At the ML-HSE06 with spin-orbit coupling where it matters, averaged at 300 K, over all directions level, AgNa3Ga4Te8 [P1] shows an average hole effective mass (HSE06) of 0.64 m0.
According to ML-r2SCAN meta-GGA, Cl dissolved in Al at 800 K has a segregation free energy at grain boundaries (ΔF_seg) of -1.39 eV.